According to ML-r²SCAN+rVV10, Ccce AuSn₄(010)/Pna2₁ ZnSiN₂(010) (remark: this method failed a lab check) has a work of interfacial separation of 1.12 J/m².
According to ML-r²SCAN+rVV10, R-3m Ba₃V₂O₈(0001)/P2/c YTaO₄(001) (remark: this method failed a lab check) has a work of interfacial separation of 0.67 J/m².
According to ML-r²SCAN+rVV10, P4/nmm PrOBr(001)/R-3m SrMgF₆(11-20) (remark: this method failed a lab check) has a work of interfacial separation of 0.32 J/m².
According to ML-r²SCAN+rVV10, Pnma Ca₂Si(001)/Fm-3m Cu(111) (remark: this method failed a lab check) has a work of interfacial separation of 1.99 J/m².
At the ML-r²SCAN+rVV10 level, P4₂/mnm SnO₂(100)/I-42m Zr₃GeO₈(001) (remark: this method failed a lab check) shows a work of interfacial separation of 1.84 J/m².
At the ML-r²SCAN+rVV10 level, Fd-3m LaMg₂(100)/P6₃mc AlN(10-10) (remark: this method failed a lab check) shows a work of interfacial separation of 2.10 J/m².
At the ML-r²SCAN+rVV10 level, P-3m1 PtSe2(0001) on Ccce AuSn4(001) (remark: this method failed a lab check) shows a work of interfacial separation of 0.50 J/m².
At the ML-r²SCAN+rVV10 level, I4/mmm In(101)/Im-3m Cr(110) (remark: this method failed a lab check) shows a work of interfacial separation of 2.61 J/m².
At the ML-r²SCAN+rVV10 level, Fm-3m Pb(100)/R-3m Ca₂AsI(0001) (remark: this method failed a lab check) shows a work of interfacial separation of 0.20 J/m².
According to ML-r²SCAN+rVV10, Im-3m Cr(110) on Cmcm Hf3AlN(010) (remark: this method failed a lab check) has a work of interfacial separation of 4.42 J/m².
According to ML-r²SCAN+rVV10, Amm2 BaTiO₃(010)/Fm-3m BaF₂(110) (remark: this method failed a lab check) has a work of interfacial separation of 0.90 J/m².
According to ML-r²SCAN+rVV10, P-3m1 CaCd₂Sb₂(0001)/Pm-3m LaZn(110) (remark: this method failed a lab check) has a work of interfacial separation of 1.59 J/m².